Estimated by a model fitted to DFT

With estimated hybrid DFT (HSE06), we obtain for the bromine–vacancy pair moving on the oxygen sublattice in rutile tin dioxide (+1 charge state) a migration barrier of 3.17 eV.
With ML-estimated hybrid DFT (HSE06), we obtain for Ruᵢ diffusion in ordered zinc-blende InGaAs₂ (neutral) a migration barrier of 0.75 eV.
Calculations on the iodine-copper pair (I_O–Cuᵢ) in monoclinic gallium(III) oxide with surrogate hybrid DFT (HSE06) yield an E_bind for neutral defects (positive means attraction) of 0.92 eV.
Calculations on the bismuth-hafnium pair (Bi_Si–Hf_Ge) in zinc-blende SiGe (space group F4̄3m, no. 216) (compositionally ordered alloy) with ML-estimated hybrid DFT (HSE06) yield an E_bind for E_F at the VBM (positive means attraction) of 0.3 eV.